Learned estimates of DFT results for possibly hypothetical materials (not simulated directly)

Crystal & Space group & System & Method & Surface energy σ [J/m²] \\
\hline
RhIrP (rhodium iridium phosphide) & P2₁3 & (110) face & ML-r²SCAN+rVV10 & 2.3 \\
NaLaO₂ (sodium lanthanum oxide) & I4₁/amd & (101) face & ML-r2SCAN meta-GGA & 0.6 \\
Tl2NpF6 & C2/c & (20-1) surface & ML-r2SCAN meta-GGA & 0.2 \\
LaMnGe₃ (lanthanum manganese germanide) & I4mm & (116) face & ML-r2SCAN meta-GGA & 0.8 \\